Properties predicted by machine learning for possibly hypothetical materials (not calculations):

With ML-r2SCAN, we obtain for Ag3GeTe4 (space group I-42m) an E$_{coh}$ of 2.78 eV/atom. Calculations on InGaPt3Rh9W2 (space group P-4m2) with ML-r2SCAN yield an E$_{coh}$ of 5.82 eV/atom.